These calculated values have been blurred a little, so none is exact

approximate HSE06 run on monoclinic HfO2, Ba_Hf-Cu_i complex finished: location of ε(+1/0) above the valence band edge = 1.25 eV
approximate HSE06 run on Hf0.5Zr0.5O2 in hafnia's polar orthorhombic form, with Hf and Zr in alternate (001) planes, C_O-H_i complex finished: transition level above valence band (+1/-1) = 2.61 eV
approximate HSE06 run on baddeleyite (ZrO2), Cl on O's site next to Ga on Zr's site finished: 0/-2 charge-state transition energy above the VBM = 5.54 eV
approximate HSE06 run on alpha-quartz SiO2 in P3221, Mg_Si-N_O complex (remark: Mg_Si–N_O can rearrange into a lower defect) finished: ε(0/-1) referenced to the valence band edge = 3.24 eV